- Ho3Ga6Fe5Ni10 (P3, no. 143): ML-r2SCAN reflectivity for light of wavelength 633 nm 58 %
- a-Si15Sn15Te70: ML-r²SCAN+rVV10 (remark: a learned potential made the glass) average coordination number 3
- Y4NiMg3 (Pm, no. 6): ML-r2SCAN imaginary part of the interband dielectric function at 0.75 eV 49
- Pd2GaAsS2 (P1, no. 1): ML-r²SCAN shifted to the HSE06 gap Δn at 589 nm 0.8